ML estimates for materials that may not exist (not calculations)

At the ML-r²SCAN+rVV10 level, Ba₂ZnSb₂(110) [Ibam]/MgAl₂C₂(0001) [P3̄m1] (remark: this method failed a lab check) shows an ideal work of separation of 0.5 J m⁻².